Estimates for ideal, clean interfaces

[surrogate r2SCAN+rVV10] cubic Ni(111) grown on orthorhombic BaAu2P4(001) (remark: this method failed a lab check: work of separation): work of interfacial separation = 3 J m⁻²
[surrogate r2SCAN+rVV10] hexagonal Co(10-10) grown on cubic SrF2(111) (remark: this method failed a lab check: work of separation): work of interfacial separation = 0.54 J m⁻²
[surrogate r2SCAN+rVV10] I4/mmm TiAl3(112) on Cmcm CaAg(010): work of interfacial separation = 1.55 J m⁻²
[surrogate r2SCAN+rVV10] tetragonal Cu2HgSiTe4(110) grown on monoclinic SrBi2O4(100): work of interfacial separation = 0.38 J m⁻²
[surrogate r2SCAN+rVV10] hexagonal Ta5N6(0001) grown on tetragonal BaTe3(100) (remark: this method failed a lab check: work of separation): work of interfacial separation = 2.08 J m⁻²
[surrogate r2SCAN+rVV10] P63/mcm Hf5Ge3(0001) on R-3m Ba2PCl(01-12) (remark: this method failed a lab check: work of separation): work of interfacial separation = 1.21 J m⁻²
[surrogate r2SCAN+rVV10] trigonal Ta2N(10-10) grown on orthorhombic SrCaSn(100) (remark: this method failed a lab check: work of separation): work of interfacial separation = 1.84 J m⁻²
[surrogate r2SCAN+rVV10] P213 RuGe(100) on Pm-3m Ca3SnO(100): work of interfacial separation = 1.54 J m⁻²
[surrogate r2SCAN+rVV10] AgMg(110) on Sn-ended Zr2SnC(0001) (211 MAX structure) (remark: this method has passed no lab check, and failed one on pairs that react): work of separation (WoS) = 1.96 J m⁻²
[surrogate r2SCAN+rVV10] monoclinic GdNbO4(010) grown on trigonal MgO2H2(0001): work of interfacial separation = 0.39 J m⁻²
[surrogate r2SCAN+rVV10] orthorhombic LaLuO3(001) grown on cubic CdS(110): work of interfacial separation = 1.27 J m⁻²
[surrogate r2SCAN+rVV10] tetragonal Ag2ZnSnS4(001) grown on trigonal CaI2(0001): work of interfacial separation = 0.28 J m⁻²
[surrogate r2SCAN+rVV10] cubic Th(111) grown on trigonal MgO2H2(0001) (remark: this method failed a lab check: work of separation): work of interfacial separation = 0.53 J m⁻²
[surrogate r2SCAN+rVV10] cubic TbHg(100) grown on cubic AuZn(110): work of interfacial separation = 2.53 J m⁻²
[surrogate r2SCAN+rVV10] hexagonal BaNiO3(10-10) grown on orthorhombic LaCrO3(110): work of interfacial separation = 1.24 J m⁻²
[surrogate r2SCAN+rVV10] hexagonal WB2(0001) grown on cubic Ba3SnO(100): work of interfacial separation = 2.15 J m⁻²
[surrogate r2SCAN+rVV10] orthorhombic Cu3Al(001) grown on cubic MgAu(110): work of interfacial separation = 2.26 J m⁻²
[surrogate r2SCAN+rVV10] cubic FeNi3(110) grown on cubic HfRu(100): work of interfacial separation = 4.42 J m⁻²
[surrogate r2SCAN+rVV10] tetragonal CuAl2(101) grown on tetragonal Ba2PbO4(112) (remark: this method failed a lab check: work of separation): work of interfacial separation = 2.48 J m⁻²
[surrogate r2SCAN+rVV10] orthorhombic TiB(001) grown on tetragonal ZnIn2Te4(100) (remark: this method failed a lab check: work of separation): work of interfacial separation = 1.76 J m⁻²
[surrogate r2SCAN+rVV10] tetragonal W2B(101) grown on monoclinic TaAs2(20-1): work of interfacial separation = 3.35 J m⁻²
[surrogate r2SCAN+rVV10] cubic GaSb(100) grown on orthorhombic PtO2(110): work of interfacial separation = 2.08 J m⁻²
[surrogate r2SCAN+rVV10] orthorhombic Ag2GeS3(100) grown on monoclinic NdPO4(001): work of interfacial separation = 0.38 J m⁻²
[surrogate r2SCAN+rVV10] orthorhombic ZrTe5(010) grown on cubic V(110): work of interfacial separation = 1.86 J m⁻²
[surrogate r2SCAN+rVV10] cubic Au(111) grown on orthorhombic FeAs2(001) (remark: this method failed a lab check: work of separation): work of interfacial separation = 2.09 J m⁻²
[surrogate r2SCAN+rVV10] orthorhombic NbB(001) grown on orthorhombic LaOS(201) (remark: this method failed a lab check: work of separation): work of interfacial separation = 2.02 J m⁻²
[surrogate r2SCAN+rVV10] cubic Nb3Ge(100) grown on rhombohedral MgCN2(11-20) (remark: this method failed a lab check: work of separation): work of interfacial separation = 1.51 J m⁻²
[surrogate r2SCAN+rVV10] orthorhombic Ga(100) grown on cubic HfRu(111): work of interfacial separation = 3.97 J m⁻²
[surrogate r2SCAN+rVV10] tetragonal TiAl(101) grown on orthorhombic Cu3Al(021): work of interfacial separation = 3.32 J m⁻²
[surrogate r2SCAN+rVV10] film of Pt(001) on VC(001) (remark: this method has passed no lab check, and failed one on pairs that react): work of separation (WoS) = 3.25 J m⁻²
[surrogate r2SCAN+rVV10] tetragonal Mo3B2(110) grown on trigonal BaMg2P2(10-11) (remark: this method failed a lab check: work of separation): work of interfacial separation = 1.99 J m⁻²
[surrogate r2SCAN+rVV10] cubic Nb(110) grown on tetragonal Mo5Si3(101): work of interfacial separation = 4.49 J m⁻²